Machine-learning estimates, not calculations

compound	space group	system	functional	long-range migration barrier [eV]
MgO	Fm-3m	Ba migration by the interstitial mechanism, rock-salt, charge +2	ML-predicted r2SCAN	2.44
InGaAs2	-	Fe atom at an interstitial site [+3], ordered zinc-blende	ML-predicted HSE06	0.84